- Co4Cu2Ni3Pd6Pt2 [I-4]: ML-DFT (r2SCAN) average interband ε₂ between 800 and 2500 nm 51.9
- Zr4MgInC2 [P-6m2]: ML-DFT (r2SCAN) average interband ε₂ between 800 and 2500 nm 26.6
- HfSnCu6 [P4/mmm]: ML-DFT (r2SCAN) average interband ε₂ between 800 and 2500 nm 35.5
- ZrNi9Al2 [P4/mmm]: ML-DFT (r2SCAN) average interband ε₂ between 800 and 2500 nm 48.5